A fitted model's guesses for known or invented materials (not first-principles results)

ML-r²SCAN run on AlInZrGe (P4/nmm) (remark: probably metallic, and in good metals electrons carry most of the heat) finished: κ_min = 0.814 W/(m·K)
ML-r²SCAN run on HfNi4Al3 (Cm) (remark: probably metallic, and in good metals electrons carry most of the heat) finished: κ_min = 1.16 W/(m·K)